ML estimates for possibly hypothetical materials (not calculations).

[ML-r²SCAN+rVV10] Bi2GeSe5 (P21/m), interchange of one Bi atom and one Se atom, charge: 0: energy to exchange two nearby atoms = 1.78 eV
[ML-r²SCAN+rVV10] CsReO2Cl4 (P-421m): electron effective mass = 16.4 electron masses
[ML-r2SCAN] ZnCd3Si2S8 (R3): static dielectric constant = 8.5
[ML-r2SCAN] ZnInAsTe (Pca21), (101) surface plane: ionization energy = 5.27 eV
[ML-HSE06] Sr3FeMoO7 (I4mm): electronic permittivity = 4.73
[ML-r2SCAN] amorphous SiO2–HfO2 dielectric stack incorporating a layer of In–Bi–O with cation fractions of 75% In and 25% Bi (remark: a learned potential made the glass; this method failed a lab check; the HfO2 is largely crystalline): threshold shift = -0.348 V
[ML-r²SCAN with HSE06 band edges] cubic Mg3P2, S-on-P substitution, optimal growth conditions for forming the defect (remark: further charges may be stable): formation energy with Fermi level in mid gap = -0.17 eV
[ML-r2SCAN] Ca4Sn3Sb (I4/mmm), (101) surface: adsorption energy of C by r2SCAN = 3.61 eV
[ML-HSE06] Ta12H8FeN2 (P21/m): estimated band gap = 0.00 eV
[ML-r2SCAN] YB12 on Ge(110): interface energy = 1.47 J/m²
[ML-HSE06] RaMnCo3TeP2O14 (R-3): electronic permittivity = 4.02
[ML-r²SCAN+rVV10] Li7Bi7B3H3O20 (C2): shear modulus = 30.2 GPa